Machine-learning estimates, not calculations

## β-Ga2O3 (space group C2/m), Sn substituting for Ga with the Lu-on-Ga substitution as its nearest neighbour
surrogate HSE06 results
complex binding energy, Lu_Ga(0) + Sn_Ga(+1) → Lu_Ga–Sn_Ga(+1): -0.04 eV

## monoclinic ZrO2, complex of S at an O site and the O vacancy
estimated HSE06 results
energy lowering upon pairing, S_O(+2) + v_O(+2) → S_O–v_O(+4): 0.34 eV

## wurtzite ZnO (space group P63mc), interstitial Cl and an interstitial Fe atom on neighbouring sites
ML-HSE06 results
fixed-charge binding energy for Cl_i(+1) + Fe_i(0) → Cl_i–Fe_i(+1): 0.25 eV

## α-quartz SiO2, Cu_Si-Na_Si complex
ML-predicted HSE06 results
binding energy (positive if they attract) (Cu_Si(-1) + Na_Si(0) → Cu_Si–Na_Si(-1)): 2.59 eV

## monoclinic HfO2, first-neighbour pair formed by one O atom in an interstitial position and the Ba-on-Hf substitution
surrogate HSE06 results
binding energy evaluated at the host's own trapped hole's level: 0.13 eV

## hexagonal La2O3, N_O substitution beside arsenic on the oxygen site
estimated HSE06 results
energy gain upon As_O(+1) + N_O(0) → As_O–N_O(+1): 1.6 eV

## diamond cubic Si, Bi on Si's site next to interstitial Mn
surrogate HSE06 results
neutral complex dissociation energy: 0.44 eV

## 4H-SiC, Au in place of one Si atom paired with a Cl_C substitution
ML-predicted HSE06 results
binding energy associated with Au_Si(-1) + Cl_C(+3) → Au_Si–Cl_C(+2): 2.78 eV

## zinc-blende InP (space group F-43m), Lu at a site normally held by In and the Li-on-In substitution side by side
ML-estimated HSE06 results
binding energy (positive if they attract) (Li_In(0) + Lu_In(0) → Li_In–Lu_In(0)): 0.16 eV

## rutile GeO2 (space group P42/mnm), nearest-neighbour pair of the C interstitial and the Lu_Ge substitutional defect
surrogate HSE06 results
energy gain upon Lu_Ge(-1) + C_i(+1) → Lu_Ge–C_i(0): 0.82 eV

## rutile TiO2 (space group P42/mnm), F occupying one O site next to La on the Ti sublattice
ML-predicted HSE06 results
pair binding energy (F_O(+1) + La_Ti(0) → F_O–La_Ti(+1)): 0.15 eV

## h-BN (space group P63/mmc), Ag on B's site next to Al on B's site
surrogate HSE06 results
binding energy (positive if they attract) (Ag_B(-1) + Al_B(0) → Ag_B–Al_B(-1)): 0.6 eV